# Learned estimates of DFT results for real and hypothetical materials (not first-principles results)

When O$_{11}$Te$_{2}$V$_{2}$ (space group C2/c) is calculated with ML-r2SCAN meta-GGA, the elastic constant (C44) is 43.9 GPa.
When AlHg2Cd (space group P4/mmm) is calculated with ML-r2SCAN meta-GGA, the interband ε2 (0.5 eV) is 66.